Machine-learning estimates, not calculations

ML-estimated HSE06 run on diamond-cubic Ge, Cl atom occupying a Ge site next to P in place of one Ge atom finished: binding energy (positive if they attract) (Fermi level at the conduction band's bottom) = 1.29 eV
surrogate HSE06 run on diamond cubic Si (Fd-3m), Sn-on-Si substitution as a nearest neighbour of a single Be interstitial finished: charge-conserving binding energy for Sn_Si(0) + Be_i(+2) → Sn_Si–Be_i(+2) = 0.1 eV
ML-estimated HSE06 run on monoclinic HfO2, tellurium on the oxygen site beside an Al_Hf substitution finished: binding energy (positive if they attract) (Al_Hf(-1) + Te_O(0) → Al_Hf–Te_O(-1)) = 1.7 eV
estimated HSE06 run on GeO2, 0 state of Mo interstitial, rutile finished: activation energy for migration = 1.6 eV
surrogate HSE06 run on zinc-blende SiGe, Sb on the Si site paired with a Fe interstitial, an ordered alloy (remark: shallow levels aren't counted) finished: energy of the +2/+1 transition above the valence band top = 0.16 eV
ML-predicted HSE06 run on β-Si3N4, 1NN complex of Mg on the Si sublattice with In substituting for Si finished: neutral-state association energy = 0.72 eV
ML-HSE06 run on rhombohedral LaAlO3 (R-3c), Li_Al-Re_La complex finished: binding energy (Fermi level at the conduction band's bottom) = -0.31 eV
estimated HSE06 run on 4H-SiC, Lu_C-N_Si complex (remark: shallow levels aren't counted) finished: thermodynamic charge transition level (+2/+1) from the valence band = 0.95 eV
estimated HSE06 run on bulk hexagonal BN, complex of a single Al atom replacing B and Br on the N sublattice at nearest-neighbour separation (remark: shallow levels aren't counted) finished: E(+2/+1) − E_VBM = 2.34 eV
surrogate HSE06 run on Al2O3, vacancy-assisted Fe on Al sites (with V_Al) carrying total charge -4, θ-phase finished: energy barrier for diffusion (excluding formation) = 2.48 eV
ML-estimated HSE06 run on wurtzite ZnO, interstitial Cr next to interstitial Cu (remark: shallow levels aren't counted) finished: depth of the +2/+1 level below the CBM = 0.71 eV
ML-estimated r2SCAN run on TiO2, Au interstitial, q = -1, anatase finished: migration barrier = 1.04 eV
ML-estimated HSE06 run on β-Ga2O3, I on O's site next to Y on Ga's site finished: stabilization energy of the pair in I_O(+3) + Y_Ga(0) + h⁺ → I_O–Y_Ga(+4) = 0.45 eV
surrogate HSE06 run on zinc-blende GaP (F-43m), substitutional Nb on the Ga site next to O at a site normally held by P finished: binding energy when E_F lies at mid-gap = 0.9 eV
ML-HSE06 run on α-quartz SiO2 (P3221), complex of Be substituting for Si and Hf in place of one Si atom finished: complex binding energy with E_F at the valence band's top = 0.91 eV
ML-estimated HSE06 run on rutile SnO2 (P42/mnm), Se on O's site next to Si on Sn's site (remark: shallow levels aren't counted) finished: energy of the +4/+2 transition above the valence band top = 0.77 eV
ML-predicted HSE06 run on HfZrO4 (Pc), complex of substitutional Al on the Zr sublattice and Fe substituting for Zr, an ordered alloy (remark: shallow levels aren't counted) finished: -4/-5 level, VBM-referenced = 5.51 eV
surrogate HSE06 run on zinc-blende GaAs (F-43m), nearest-neighbour configuration of Cl at an interstitial site and the O_As substitutional defect (remark: shallow levels aren't counted) finished: transition level above valence band (+2/0) = 0.18 eV
estimated HSE06 run on cubic BAs (F-43m), nearest-neighbor pair of Cd replacing a B atom and an As_B substitution finished: complex binding energy for total charge +1 = 0.85 eV
ML-predicted HSE06 run on crystalline InGaZnO4, with Ga and Zn ordered in rows, missing In atom beside Ta substituting for In (remark: shallow levels aren't counted) finished: depth of the +2/0 level below the CBM = 2.28 eV
ML-estimated HSE06 run on cuprite Cu2O, W_Cu-H_i complex finished: binding energy of the pair in charge state +1 = 0.27 eV
ML-HSE06 run on bulk 2H-WSe2, Al_W-Mn_i complex (remark: shallow levels aren't counted) finished: ε(0/-1) above the valence band maximum = 1.35 eV
ML-estimated HSE06 run on wurtzite GaN, substitutional W on the Ga site paired with an interstitial Ga atom at nearest-neighbour distance finished: binding energy (positive if they attract) (W_Ga(0) + Ga_i(+1) → W_Ga–Ga_i(+1)) = 1.78 eV
estimated r2SCAN run on SnO (P4/nmm), interstitially diffusing N with charge +1, tetragonal finished: long-range migration barrier = 1.14 eV